The following values are all machine-learning estimates of the named functional's results, rather than calculations or measurements. Some random noise has been added.

Based on ML-r2SCAN, the best-site segregation energy (interface minus semiconductor interior) for the Mo interstitial in the interfacial region of Ti3Sb/Si(001) (remark: an idealized interface) is estimated at -2.2 eV.
The ML-r2SCAN prediction for the segregation energy (energy change on moving the dopant from inside the semiconductor to its most stable interface site) of VN on Si(111) with In at a site normally held by Si at the interface (remark: an idealized interface) is about -0.9 eV.
Going by ML-r2SCAN, the segregation energy (best interface site versus semiconductor bulk, negative values favour pile-up) for Zn occupying one Si site where EuSi2 meets SiGe(001) (remark: an idealized interface) should be -0.57 eV.
System: substitutional As at an interface site in the amorphous SiO2/SiGe3(001) stack (remark: an idealized interface; a learned potential made the glass); functional: ML-r2SCAN; segregation energy per atom (most stable interface position minus a position inside the semiconductor): -0.5 eV.
Based on ML-r2SCAN, the solute segregation energy (energy with the dopant at its preferred interface site less that with it in the semiconductor) for a substitutional Sb atom where amorphous Ti0.8Si0.2O2 meets SiGe(001) (remark: an idealized interface; a learned potential made the glass) is estimated at -0.45 eV.
Result for Be occupying one Si site at the plane of contact between Sr and Si(111) (remark: an idealized interface), ML-r2SCAN level, dopant segregation energy: -1.5 eV.
Result for one C atom in place of a host Ge atom at the interface that Ge(111) forms with Hf5Ge3 (remark: an idealized interface), ML-r2SCAN level, interface segregation energy: -1.85 eV.
Property: segregation energy (minimum dopant energy over interface sites minus its energy within the semiconductor); system: an extra W atom between lattice sites at the plane of contact between amorphous Mg0.8Al0.2O1.1 and Si(001) (remark: an idealized interface; a learned potential made the glass); ML-r2SCAN value: 0.4 eV.
Turning to Te substituting for Si at an interface site in the amorphous Lu0.8Ti0.2O1.6/Si(001) stack (remark: an idealized interface; a learned potential made the glass), the ML-r2SCAN segregation energy (negative when the best interface site is more stable than a site inside the semiconductor) amounts to -0.72 eV.
Note that the ML-r2SCAN segregation energy (dopant energy at the best interface site minus that inside the semiconductor) for the O_i defect at the NbRh3/Si(001) interface (remark: an idealized interface) is about -1.0 eV.
For the interfacial segregation energy (energy at the preferred interface site, taking the semiconductor interior as zero) for an interstitial F atom located at the SiGe(001)/amorphous Ti0.8Si0.2O2 boundary (remark: an idealized interface; a learned potential made the glass), the ML-r2SCAN value is -1.7 eV.
ML-r2SCAN | an interstitial O atom at the interface between amorphous Ga2O3 and Si3Ge(001) (remark: an idealized interface; a learned potential made the glass) | segregation energy | -0.70 eV
